compound & space group & method & remark & result \\
\hline
tetragonal SmCoGa$_4$ & No. 113 & ML-r2SCAN+rVV10 & - & formation energy from the elements -0.48 eV per atom \\
cubic TlBr (100) on a rhombohedral Fe$_2$O$_3$ (0001) substrate & - & ML-r2SCAN+rVV10 & this method failed a lab check & W$_{sep}$ 0.71 J m⁻² \\
La6ZnIn5 & P-3m1 & ML-r2SCAN & - & predicted E$_{gap}$ 0.00 eV \\
W alloyed with Sn (T = 500 K) & - & ML-r2SCAN & - & grain boundary segregation free energy -1.55 eV \\